At the ML-r2SCAN+rVV10 with HSE06 band edges level, bixbyite Dy$_2$O$_3$ (110)/cubic Ag$_2$O (110) (remark: 4f levels left out) shows a conduction-band offset (Dy$_2$O$_3$ minus Ag$_2$O) of 3.35 eV.

At the ML-r2SCAN+rVV10 with HSE06 band edges level, cubic SiC$_2$N$_4$ (100)/orthorhombic PdP$_2$O$_6$ (010) shows a conduction-band offset (SiC$_2$N$_4$ minus PdP$_2$O$_6$) of 1.90 eV.

At the ML-r2SCAN+rVV10 with HSE06 band edges level, cubic La$_2$Hf$_2$O$_7$ (110)/cubic InSb (110) shows a conduction-band offset (La$_2$Hf$_2$O$_7$ minus InSb) of 2.80 eV.

According to ML-r2SCAN+rVV10 with HSE06 band edges, cubic GaSb (100)/rhombohedral CdCN$_2$ (11$\bar{2}$0) has a conduction-band offset (GaSb minus CdCN$_2$) of -1.04 eV.

At the ML-r2SCAN+rVV10 with HSE06 band edges level, cubic Lu$_2$Ti$_2$O$_7$ (100)/ferroelectric orthorhombic HfO$_2$ (100) shows a conduction-band offset (Lu$_2$Ti$_2$O$_7$ minus HfO$_2$) of -1.34 eV.

At the ML-r2SCAN+rVV10 with HSE06 band edges level, trigonal CaZn$_2$P$_2$ (0001)/antifluorite K$_2$S (110), coincidence cell 2 shows a conduction-band offset (CaZn$_2$P$_2$ minus K$_2$S) of 0.01 eV.

According to ML-r2SCAN+rVV10 with HSE06 band edges, P63/mmc Zr2N2S(0001) on P4/nmm WO3(001) has a conduction-band offset (Zr$_2$N$_2$S minus WO$_3$) of 1.77 eV.

According to ML-r2SCAN+rVV10 with HSE06 band edges, tetragonal CaO$_2$ (001)/cubic BaSnO$_3$ (100), coincidence cell 2 has a conduction-band offset (CaO$_2$ minus BaSnO$_3$) of 2.94 eV.

According to ML-r2SCAN+rVV10 with HSE06 band edges, B3 BeTe (110)/cubic MgSe$_2$ (100) has a conduction-band offset (BeTe minus MgSe$_2$) of 0.43 eV.

According to ML-r2SCAN+rVV10 with HSE06 band edges, monoclinic LuTaO$_4$ (010)/tetragonal SrAu$_2$O$_4$ (110) has a conduction-band offset (LuTaO$_4$ minus SrAu$_2$O$_4$) of 1.36 eV.

At the ML-r2SCAN+rVV10 with HSE06 band edges level, orthorhombic BaCu$_2$S$_2$ (001)/α-Ge$_3$N$_4$ (10$\bar{1}$0) shows a conduction-band offset (BaCu$_2$S$_2$ minus Ge$_3$N$_4$) of -0.50 eV.

According to ML-r2SCAN+rVV10 with HSE06 band edges, orthorhombic BaAu$_2$P$_4$ (001)/orthorhombic FeSe$_2$ (101) has a conduction-band offset (BaAu$_2$P$_4$ minus FeSe$_2$) of -0.79 eV.